Surrogate-model predictions

ML-estimated HSE06 predicts that Be on Si's site next to Be on Si's site in α-quartz SiO2 [P3221] has a stabilization energy of the pair in Be_Si(-1) + Be_Si(0) → Be_Si–Be_Si(-1) of 2.1 eV. surrogate HSE06 gives the first-neighbour pair formed by N substituting for O and a single W atom replacing Zr in monoclinic ZrO2 (remark: shallow levels aren't counted) a thermodynamic charge transition level (+6/+4) from the valence band of 1.09 eV. estimated r2SCAN predicts that W hopping via vacancies in SiC [P63mc] (4H, on Si's site, paired with a vacancy of Si, charge 0) has a kinetic barrier to long-range diffusion of 5.6 eV. ML-HSE06 predicts that a complex of Ga at a Ge site and a Be_i interstitial in diamond-cubic Ge [Fd-3m] has a neutral-state association energy of 0.89 eV. ML-HSE06 predicts that the Al_O-Cu_Al pair in α-Al2O3 [R-3c] (remark: shallow levels aren't counted) has a -2/-3 ionization level above the VBM of 6.18 eV. ML-predicted HSE06 gives Zr on the In sublattice next to substitutional Sr on the In site in bixbyite In2O3 a binding energy (attraction positive) for Sr_In(0) + Zr_In(+1) → Sr_In–Zr_In(+1) of 0.27 eV. ML-predicted HSE06 predicts that one Cd atom in place of a host Ga atom as a nearest neighbour of one Fe atom in an interstitial position in wurtzite GaN has a reaction energy gain for Cd_Ga(-1) + Fe_i(0) → Cd_Ga–Fe_i(-1) of 0.3 eV. ML-predicted r2SCAN gives Be on Y moving with a neighbouring V_Y, q = -4 in YOF (rhombohedral) a rate-limiting migration barrier of 2.35 eV.